compound  space group  case  method  remark  charge-state transition level (0/-) referenced to the VBM [eV]
La2MgO16Po3Ra6  P63mc  point defect Au_{Mg}  ML-r2SCAN with HSE06 band edges  further charges may be stable  1.7